Learned estimates of DFT results for possibly hypothetical materials (not calculations):

Calculations on Zr2GeC (space group No. 194) with ML-DFT (r2SCAN) yield an intraband plasma frequency of 4.84 eV.

Calculations on CdZnTe2(110) with a ReSi overlayer with ML-DFT (r2SCAN) yield an interfacial energy γ of 1.65 J/m².

Calculations on the (100) surface of Ba4Ca8Bi9 (space group I-43d) with an ML model of the study of adsorption in HSE06+D4 (starting from r2SCAN's structures) yield a H2O adsorption energy (HSE06+D4) of -0.85 eV.

Calculations on TiRhPdIn (space group I-4m2) with ML-DFT (r2SCAN) yield an intraband plasma frequency of 2.02 eV.

With ML-r2SCAN+U, we obtain for Ba5Co4MnO14 (space group No. 4) (remark: without LO-TO splitting) a highest phonon wavenumber at q = 0 (without LO–TO splitting) of 723 1/cm.

Calculations on Fm-3m Au(111) on R-3m CdCN2(11-20) with ML-r2SCAN+rVV10 with HSE06 band edges (remark: this method failed a lab check) yield a φ_Bn of 2.67 eV.

Calculations on the (001) surface plane of BeB9Ga (space group No. 119) with ML-DFT (r2SCAN) yield a surface energy σ of 2.27 J/m².

With ML-DFT (r2SCAN), we obtain for dilute-limit Ru incorporation in hafnium metal (Hf) (space group No. 194) a ΔH_sol (elemental solute reference) of 0.50 eV.